Estimates only: a machine-learned model predicted what each named method would give, and no value below is a calculation or measurement. Some random noise has been added.

Next is the nearest-neighbour configuration of a single Ca atom replacing Ge and the O-on-Ge substitution in Ge (Fd-3m), where ML-HSE06 puts the neutral-state binding energy at 3.3 eV.
Question: For the nearest-neighbour configuration of Li on the Ti sublattice and a single Ca atom replacing Ti in SrTiO3, what is the pair binding energy (neutral charge states, negative if unbound) in ML-HSE06? Answer: about -0.9 eV.
The interfacial dopant segregation energy obtained with ML-r2SCAN for an interstitial Hf atom at the buried interface of Ca5Ge3-covered Ge(001) (remark: an idealized interface) is about -1.55 eV.
ML-r2SCAN work of separation for Ag(001)/Ti-ended 211 MAX-type Ti2SC(0001) with an amount of P equivalent to 0.75 ML between film and substrate (remark: not checked against measurements): 1.0 J/m2.
For the association energy (energy released on pairing, with all species neutral) for a pair of adjacent defects in Cu2O (Pn-3m) comprising Zn occupying one Cu site and the F_O substitutional defect, the ML-HSE06 value is 1.8 eV.
